Machine-learning estimates, not calculations

formula  space group  system  functional  result
aluminum nitride  -  Hf-W pair (HfAl–WAl)  ML-estimated DFT-HSE06  binding energy (Hf_Al• + W_Al′ → (Hf_Al-W_Al)×, isolated defects minus complex) 1.25 eV
alpha-aluminum oxide  -  Ga-Sr pair (GaAl–SrAl)  surrogate DFT-HSE06  binding energy (Ga_Al′′ + Sr_Al′ → (Ga_Al-Sr_Al)′′′, isolated defects minus complex) -0.48 eV
polar orthorhombic hafnia  Pca2₁, orthorhombic  W-Cr pair (W_Hf–Crᵢ)  surrogate DFT-HSE06  binding energy (W_Hf′ + Crᵢ′ → (W_Hf-Crᵢ)′′, isolated defects minus complex) 1.2 eV
gallium(III) nitride  -  Ge-Cr pair (Ge_Ga–Crᵢ)  ML-predicted DFT-HSE06  binding energy (E_F at the VBM, isolated defects minus complex) -1.59 eV
monoclinic zirconium dioxide  P2₁/c, monoclinic  Ba-Li pair (BaZr–LiZr)  estimated DFT-HSE06  binding energy (Ba_Zr′′ + Li_Zr′ → (Ba_Zr-Li_Zr)′′′, isolated defects minus complex) 1.52 eV
4H-SiC  P63mc  Au on C's site next to interstitial vanadium (V, which isn't a vacancy)  ML-predicted DFT-HSE06  binding energy (Au_C′′ + vanadiumᵢ× → (Au_C-vanadiumᵢ)′′, isolated defects minus complex) 2.29 eV
beta-gallium(III) oxide  -  Ca-Si pair (CaGa–SiGa)  ML-estimated DFT-HSE06  binding energy (Ca_Ga′ + Si_Ga• → (Ca_Ga-Si_Ga)×, isolated defects minus complex) 0.56 eV
diamond (carbon)  -  Sb-Co pair (Sb_C–Coᵢ)  ML-estimated DFT-HSE06  binding energy (Sb_C• + Coᵢ′ → (Sb_C-Coᵢ)×, isolated defects minus complex) 2.21 eV